Estimated by a model fitted to DFT

| compound | method | remark | ideal work of separation [J/m^2] |
|---|---|---|---|
| Pm-3m ZrRh3(100) on P4mm BaTiO3(100) | ML-predicted r2SCAN+rVV10 | this method failed a lab check: work of separation | 3.04 |
| α-MoGe2(001) with a cubic V3Si(100) overlayer | ML-predicted r2SCAN+rVV10 | - | 4.4 |